Machine-learning estimates, not calculations

Compound	Method	Remark	Work of separation [J/m2]
trigonal GeO2 (10-10) with a ScB2 (0001) overlayer	ML-predicted r²SCAN+rVV10	this method failed a lab check: work of separation	4.59